Estimated by a model fitted to DFT

| formula | functional | remark | work of separation [J/m²] |
|---|---|---|---|
| NbIr3(110) grown on CuScO2(11-22) | ML-r2SCAN+rVV10 | this method failed a lab check: work of separation | 2.74 |
| P213 CoSi(110) on Fd-3m HfW2(110) | ML-r2SCAN+rVV10 | - | 4.93 |
| SnO2(100) grown on Te2O5(100) | ML-r2SCAN+rVV10 | - | 1.49 |
| MgTiO3(10-14) grown on Dy2O3(110) | ML-r2SCAN+rVV10 | - | 1.94 |
| Ti3AlC2(0001) grown on HoHg(111) | ML-r2SCAN+rVV10 | - | 3.06 |
| ScSi(001) grown on CdTe(110) | ML-r2SCAN+rVV10 | this method failed a lab check: work of separation | 0.87 |
| Ti8C5(01-15) grown on AlB2(0001) | ML-r2SCAN+rVV10 | - | 3.97 |
| Fm-3m NdSb(100) on P21/c Ba2Bi2O5(100) | ML-r2SCAN+rVV10 | this method failed a lab check: work of separation | 0.9 |
| R32 Ni3S2(10-11) on F-43m SiC(110) | ML-r2SCAN+rVV10 | this method failed a lab check: work of separation | 1.79 |
| ReB2(10−10) with a TiAl(101) overlayer | ML-r2SCAN+rVV10 | this method has passed no lab check, and failed one on pairs that react | 5.27 |
| Fm-3m ZrO2(111) on P-3m1 Tm2O2S(01-11) | ML-r2SCAN+rVV10 | - | 1.21 |
| KCuO2(010) grown on PbSb2O6(10-12) | ML-r2SCAN+rVV10 | - | 0.76 |